# Approximate values from a learned model (not simulated directly)

| Formula | Space group | System | Theory | Remark | Result |
|---|---|---|---|---|---|
| interface between Ga(010) and corundum-type In2O3(11−20) | - | - | ML-r²SCAN+rVV10 with HSE06 band edges | - | Schottky barrier Φn -0.67 eV |
| La4Sn3O12 | P-1 | point defect La(Sn), in the growth that favours it most | ML-r²SCAN with HSE06 band edges | further charges may be stable | midgap formation energy 1.07 eV |